# Machine-learning estimates for possibly hypothetical materials

Formula & Space group & Functional & Crystallographic density D$_x$ [g/cm3] \\
\hline
Ti$_5$Os$_7$Sb$_3$ (titanium osmium antimonide) & Cmc2$_1$ & ML-r2SCAN meta-GGA & 13.3 \\